Estimated by a model fitted to DFT

## 4H-SiC in P63mc, Mg on Si's site next to Te on Si's site
ML-estimated DFT-HSE06 results
remark: shallow levels aren't counted
trap depth Ec − Et (−/2−): 0.11 eV

## zinc-blende Si0.5Ge0.5, Si vacancy next to the C interstitial, an ordered alloy
surrogate DFT-HSE06 results
remark: shallow levels aren't counted
trap depth Ec − Et (+/0): 0.98 eV

## wurtzite zinc monoxide in P6_3mc, Al substituting for Zn next to Ta substituting for Zn
ML-estimated DFT-HSE06 results
remark: shallow levels aren't counted
trap depth Ec − Et (4+/3+): 1.14 eV

## alpha-aluminium oxide in R-3c, Ca substituting for Al next to Te substituting for O
surrogate DFT-HSE06 results
remark: shallow levels aren't counted
trap depth Ec − Et (4+/3+): 7.39 eV

## monoclinic hafnium dioxide, Nb substituting for Hf next to the Ni interstitial
surrogate DFT-HSE06 results
remark: shallow levels aren't counted
trap depth Ec − Et (+/0): 2 eV

## monoclinic zirconium oxide, Ba substituting for Zr next to Ta substituting for Zr
ML-DFT-HSE06 results
remark: shallow levels aren't counted
trap depth Ec − Et (2+/+): 4.67 eV